## Zr2TiGe (space group No. 123)
ML-r2SCAN meta-GGA results
650 nm reflectance: 54 %

## Mg5RhPt4 (space group No. 123)
ML-r2SCAN meta-GGA results
650 nm reflectance: 70 %

## BaDy6Ti12Ni6Sn (space group No. 204)
ML-r2SCAN meta-GGA results
650 nm reflectance: 55 %

## Al5AgPd2Rh2 (space group P21)
ML-r2SCAN meta-GGA results
650 nm reflectance: 55 %

## Zn5GaBi (space group No. 123)
ML-r2SCAN meta-GGA results
650 nm reflectance: 80 %

## FeMgGa2 (space group No. 123)
ML-r2SCAN meta-GGA results
650 nm reflectance: 59 %

## Mg6PtIn (space group P4/mmm)
ML-r2SCAN meta-GGA results
650 nm reflectance: 78 %

## Pt2CuSn (space group No. 123)
ML-r2SCAN meta-GGA results
650 nm reflectance: 53 %

## WCuSi2 (space group No. 131)
ML-r2SCAN meta-GGA results
650 nm reflectance: 47 %

## La4Mg4Al2IrAu8 (space group No. 164)
ML-r2SCAN meta-GGA results
650 nm reflectance: 59 %

## Sr12SiSnN2 (space group No. 160)
ML-r2SCAN+rVV10 results
650 nm reflectance: 38 %

## ScIr4B4 (space group P42/n)
ML-r2SCAN meta-GGA results
650 nm reflectance: 48 %